Estimated by a model fitted to DFT

compound	method	remark	work of separation [J/m²]
Pt₂Ge(101̄0) (P6̄2m) on a HgCdO₂(100) (C2/m) substrate	estimated r2SCAN+rVV10	this method failed a lab check: work of separation	1.83
niobium arsenide (101) (I4₁md) on an Y₆WO₁₂(112̄0) (R3̄) substrate	estimated r2SCAN+rVV10	this method failed a lab check: work of separation	1.3
zirconium pentatelluride (010) (Cmcm) on a lutetium(101̄1) (P6₃/mmc) substrate	estimated r2SCAN+rVV10	-	2.18
tantalum(100) (Im3̄m) on a molybdenum dioxide (100) (P4₂/mnm) substrate	estimated r2SCAN+rVV10	-	3.24
Ti₃AlN(100) (Pm3̄m) on a bismuth(0001) (R3̄m) substrate	estimated r2SCAN+rVV10	-	1.06
terbium arsenide (100) (Fm3̄m) on a Sr₃P₄(100) (Fdd2) substrate	estimated r2SCAN+rVV10	this method failed a lab check: work of separation	0.94
carbon(111) (Fd3̄m) on a thallium indium ditelluride (100) (I4/mcm) substrate	estimated r2SCAN+rVV10	-	0.67
tantalum disilicide (101̄1) (P6₄22) on a molybdenum monocarbide (101̄0) (P6̄m2) substrate	estimated r2SCAN+rVV10	-	4.36